Machine-learning estimates, not calculations

trigonal Sc2C(10-10)/CsCl-type HoHg(111)
functional: ML-r2SCAN+rVV10
ideal work of separation (W_sep): 2.3 J m⁻²

trigonal TiTe2(0001)/tetragonal Ta3B2(100)
functional: ML-r2SCAN+rVV10
ideal work of separation (W_sep): 1.7 J m⁻²

α2-Ti3Al(10-10)/tetragonal Y2BiO2(103)
functional: ML-r2SCAN+rVV10
ideal work of separation (W_sep): 2.4 J m⁻²

Re(0001) coating on C-terminated Ti3AlC(111)
functional: ML-r2SCAN+rVV10
remark: this method has passed no lab check, and failed one on pairs that react
separation work: 5.6 J m⁻²

tetragonal Ba2ZnN2(001)/tetragonal ZnGa2Te4(100)
functional: ML-r2SCAN+rVV10
ideal work of separation (W_sep): 0.6 J m⁻²

C2/m TiO(001) on I4/m Nb21S8(110)
functional: ML-r2SCAN+rVV10
ideal work of separation (W_sep): 3.1 J m⁻²

TiSi2(010) (Fddd)/orthorhombic Ca2SnO4(010)
functional: ML-r2SCAN+rVV10
remark: this method failed a lab check: work of separation
ideal work of separation (W_sep): 2.2 J m⁻²

spinel MgSc2S4(110)/monoclinic HfSe3(001)
functional: ML-r2SCAN+rVV10
ideal work of separation (W_sep): 0.3 J m⁻²

orthorhombic Ta5B6(111)/hexagonal ScB2(10-11)
functional: ML-r2SCAN+rVV10
ideal work of separation (W_sep): 3.9 J m⁻²

orthorhombic CaAg(111)/hexagonal NiAs(10-11)
functional: ML-r2SCAN+rVV10
ideal work of separation (W_sep): 2.1 J m⁻²

α-CdP2(100)/orthorhombic Ta3I7(001)
functional: ML-r2SCAN+rVV10
ideal work of separation (W_sep): 0.3 J m⁻²

tetragonal Ni3P(110)/cubic SrTiO3(100)
functional: ML-r2SCAN+rVV10
remark: this method failed a lab check: work of separation
ideal work of separation (W_sep): 1.3 J m⁻²